Within ML-DD-RSH-CAM, B on Si's site in Si3GeTeN5 (P-1) (remark: further charges may be stable) is found to have a charge-state transition level (0/-) referenced to the VBM of 0.73 eV.
Sc on Mg's site in Cs4Mg3H10 (Cmce) was studied in ML-HSE06 (remark: further charges may be stable), where its charge-state transition level (0/-) referenced to the VBM equals 4.18 eV.
A Li_{Be} center in monoclinic BeGeAsP (Cc) was studied in ML-r2SCAN with HSE06 band edges (remark: further charges may be stable), where its charge-state transition level (0/-) referenced to the VBM equals 0.02 eV.
Within ML-HSE06, N on O's site in SrMoO4 (I41/a) (remark: further charges may be stable) is found to have a charge-state transition level (0/-) referenced to the VBM of 2.45 eV.
Within ML-HSE06, a Bi_{O} center in trigonal BaSb₂O₆ (P3̄1m) (remark: further charges may be stable) is found to have a charge-state transition level (0/-) referenced to the VBM of 3.89 eV.
Si on N's site in MgCN2 (R-3m) was studied in ML-HSE06 (remark: further charges may be stable), where its charge-state transition level (0/-) referenced to the VBM equals 3.10 eV.
A V_{O} center in triclinic Gd₂Si₂O₇ (P1̄) was studied in ML-r2SCAN with HSE06 band edges (remark: further charges may be stable), where its charge-state transition level (0/-) referenced to the VBM equals 5.85 eV.
A F_{O} center in triclinic Cu₂WO₄ (P1̄) was studied in ML-HSE06 (remark: further charges may be stable), where its charge-state transition level (0/-) referenced to the VBM equals 1.95 eV.
An Al_{Ge} center in rhombohedral GeTe (R3m) was studied in ML-r2SCAN+rVV10 with HSE06 band edges (remark: further charges may be stable), where its charge-state transition level (0/-) referenced to the VBM equals 0.27 eV.
Within ML-HSE06, a Ni_{Al} center in orthorhombic SrAl₂S₄ (Fddd) (remark: further charges may be stable) is found to have a charge-state transition level (0/-) referenced to the VBM of 1.18 eV.
A vanadium atom occupying an O lattice site in orthorhombic RbNa₂BO₃ (Pmmn) was studied in ML-DD-RSH-CAM (remark: further charges may be stable), where its charge-state transition level (0/-) referenced to the VBM equals 6.09 eV.
A V_{Sc} center in monoclinic ScNbO₄ (C2/c) was studied in ML-r2SCAN with HSE06 band edges (remark: further charges may be stable), where its charge-state transition level (0/-) referenced to the VBM equals 1.37 eV.